Values estimated by a neural network for possibly hypothetical materials (not first-principles results).

[ML-r2SCAN meta-GGA] amorphous As₀.₁₁Te₀.₁₇Se₀.₇₂ (remark: a learned potential made the glass): static dielectric constant = 13.8
[ML-r2SCAN meta-GGA] Ca2GeS4 [P-1]: electronic permittivity by r2SCAN = 4.79
[ML-r2SCAN meta-GGA] monoclinic lutetium titanate [No. 4]: static permittivity = 32.5
[ML-r2SCAN+rVV10] ZrO₂(001) (tetragonal zirconia type) covered by Bi(0001) (remark: this method failed a lab check): work of separation = 0.35 J/m²